Machine-learning estimates for materials that may not exist (not first-principles results):

When Mn5Te4O12Cl2 in #14 is calculated with ML-r2SCAN+U and HSE06, the ε_s is 11.8.

When β-In0.5Ga1.5O3/β-Al0.75In0.25GaO3 on β-AlGaO3(−201) is calculated with an ML model of a dielectric-dependent hybrid+SOC (remark: this method failed a lab check), the barrier height for electrons going from β-In0.5Ga1.5O3 to β-Al0.75In0.25GaO3 is 0.75 eV.

When Os3Ir on amorphous Al2O3 is calculated with ML-DFT (r2SCAN) (remark: a learned potential made the glass), the work of separation W_sep without relaxation is 1.67 J/m².

We ran ML-DFT (r2SCAN) on GaNiHf4 in #124 and found that its shear modulus G is 34.6 GPa.